{"compound": "monoclinic Sr₄PaIn₂HgP₇", "space_group": "No. 10", "method": "ML-r2SCAN+rVV10", "shear modulus μ [GPa]": 34}
{"compound": "hexagonal CaW₄Ru₄₅Os₆", "space_group": "No. 187", "method": "ML-r2SCAN", "shear modulus μ [GPa]": 191}